# ML estimates for materials that may not exist

We ran ML-r2SCAN+rVV10 with HSE06 band edges on tetragonal BiOCl (001) on a cubic ScPtSb (110) substrate and found that its hole barrier from BiOCl into ScPtSb is -3.93 eV.

When tetragonal Cu<sub>2</sub>CdGeTe<sub>4</sub> (001) on a cubic SiGe (110) substrate is calculated with ML-r2SCAN+rVV10 with HSE06 band edges, the hole barrier from Cu<sub>2</sub>CdGeTe<sub>4</sub> into SiGe is 0.01 eV.

When I41/amd TbVO4(100) on P42/nmc HfO2(101) is calculated with ML-r2SCAN+rVV10 with HSE06 band edges (remark: 4f levels left out), the hole barrier from TbVO<sub>4</sub> into HfO<sub>2</sub> is -0.41 eV.

We ran ML-r2SCAN+rVV10 with HSE06 band edges on hexagonal CdS (10-10) on a cubic SiC<sub>2</sub>N<sub>4</sub> (100) substrate and found that its hole barrier from CdS into SiC<sub>2</sub>N<sub>4</sub> is 0.60 eV.

When cubic K<sub>2</sub>Se (110) on a cubic GeTe (100) substrate is calculated with ML-r2SCAN+rVV10 with HSE06 band edges, the hole barrier from K<sub>2</sub>Se into GeTe is -2.03 eV.

We ran ML-r2SCAN+rVV10 with HSE06 band edges on rhombohedral Sr<sub>2</sub>NBr (10-14) on an orthorhombic LaGaO<sub>3</sub> (100) substrate and found that its hole barrier from Sr<sub>2</sub>NBr into LaGaO<sub>3</sub> is 2.87 eV.

When rhombohedral RbNdSe<sub>2</sub> (10-14) on a tetragonal AlGaAs<sub>2</sub> (100) [zincblende (110)] substrate is calculated with ML-r2SCAN+rVV10 with HSE06 band edges (remark: 4f levels left out), the hole barrier from RbNdSe<sub>2</sub> into AlGaAs<sub>2</sub> is -0.79 eV.

We ran ML-r2SCAN+rVV10 with HSE06 band edges on cubic KHgF<sub>3</sub> (110) on a rhombohedral CuInO<sub>2</sub> (01-12) substrate and found that its hole barrier from KHgF<sub>3</sub> into CuInO<sub>2</sub> is -1.09 eV.

When cubic PbS (111) on a SnSe (100) [Pnma] substrate is calculated with ML-r2SCAN+rVV10 with HSE06 band edges, the hole barrier from PbS into SnSe is 0.56 eV.

When rhombohedral KPrS<sub>2</sub> (10-14) on a monoclinic BaTi<sub>2</sub>O<sub>5</sub> (10-1) substrate is calculated with ML-r2SCAN+rVV10 with HSE06 band edges (remark: 4f levels left out), the hole barrier from KPrS<sub>2</sub> into BaTi<sub>2</sub>O<sub>5</sub> is 1.22 eV.

We ran ML-r2SCAN+rVV10 with HSE06 band edges on cubic Li<sub>2</sub>AgSb (110) on a cubic InAs (110) substrate and found that its hole barrier from Li<sub>2</sub>AgSb into InAs is 1.18 eV.

When cubic Cu<sub>2</sub>O (110) on a trigonal Rb<sub>2</sub>PtC<sub>2</sub> (11-20) substrate, coincidence cell 2 is calculated with ML-r2SCAN+rVV10 with HSE06 band edges, the hole barrier from Cu<sub>2</sub>O into Rb<sub>2</sub>PtC<sub>2</sub> is -0.46 eV.